Formula & Functional & Remark & Schottky barrier Φ$_n$ [eV] \\
\hline
monolayer SnO in contact with TaN(110) & ML-r2SCAN+rVV10 with HSE06 band edges & this method failed a lab check & 1.80 \\
monolayer Bi$_2$Te$_3$ in contact with In(101) & ML-r2SCAN+rVV10 with HSE06 band edges & this method failed a lab check & -0.78 \\
monolayer GaS on ZrC(100) & ML-r2SCAN+rVV10 with HSE06 band edges & this method failed a lab check & 0.35 \\
monolayer phosphorene on ZrTe2 & ML-r2SCAN+rVV10 with HSE06 band edges & this method failed a lab check & 1.08 \\
monolayer ZrNCl in contact with TiS$_2$ & ML-r2SCAN+rVV10 with HSE06 band edges & this method failed a lab check & 1.37 \\
monolayer InSe on Os(10-10) & ML-r2SCAN+rVV10 with HSE06 band edges & this method failed a lab check & 1.02 \\
monolayer MoSSe (Se side down) in contact with Cd(10$\bar{1}$0) & ML-r2SCAN+rVV10 with HSE06 band edges & this method failed a lab check & 0.68 \\
monolayer TiS$_3$ in contact with Bi(0001) & ML-r2SCAN+rVV10 with HSE06 band edges & this method failed a lab check & 0.24 \\
monolayer α-In$_2$Se$_3$ (tetrahedral In down) in contact with PdBi$_2$ & ML-r2SCAN+rVV10 with HSE06 band edges & this method failed a lab check & 0.13 \\
monolayer BiOI in contact with Au(100) & ML-r2SCAN+rVV10 with HSE06 band edges & this method failed a lab check & -0.31 \\
monolayer SnSe2 on Rh(100) & ML-r2SCAN+rVV10 with HSE06 band edges & this method failed a lab check & 0.26 \\
monolayer WSi$_2$N$_4$ in contact with MoSi$_2$(110) & ML-r2SCAN+rVV10 with HSE06 band edges & this method failed a lab check & 0.83 \\
monolayer GaTe on NiSi2(111) & ML-r2SCAN+rVV10 with HSE06 band edges & this method failed a lab check & 0.91 \\
monolayer Sb2Te3 on Mo(110) & ML-r2SCAN+rVV10 with HSE06 band edges & this method failed a lab check & -0.27 \\
monolayer MoSSe (Se side down) in contact with TiS$_2$ & ML-r2SCAN+rVV10 with HSE06 band edges & this method failed a lab check & 1.81 \\
monolayer PtTe$_2$ in contact with Cr(110) & ML-r2SCAN+rVV10 with HSE06 band edges & this method failed a lab check & 1.03 \\
monolayer MoS$_2$ in contact with NiSi$_2$(111) & ML-r2SCAN+rVV10 with HSE06 band edges & this method failed a lab check & 0.50 \\
monolayer BiOI on 1T-TaSe2 & ML-r2SCAN+rVV10 with HSE06 band edges & this method failed a lab check & 0.20 \\
monolayer WSSe (Se side down) in contact with RuAl(110) & ML-r2SCAN+rVV10 with HSE06 band edges & this method failed a lab check & 1.00 \\
monolayer SnS in contact with As(0001) & ML-r2SCAN+rVV10 with HSE06 band edges & this method failed a lab check & 1.24 \\
monolayer PdSe2 on Pd(111) & ML-r2SCAN+rVV10 with HSE06 band edges & this method failed a lab check & 1.03 \\
monolayer GeSe in contact with Hf(0001) & ML-r2SCAN+rVV10 with HSE06 band edges & this method failed a lab check & 1.15 \\
monolayer SnS in contact with NiSi$_2$(111) & ML-r2SCAN+rVV10 with HSE06 band edges & this method failed a lab check & 1.02 \\
monolayer SnSe$_2$ in contact with In(101) & ML-r2SCAN+rVV10 with HSE06 band edges & this method failed a lab check & 0.03 \\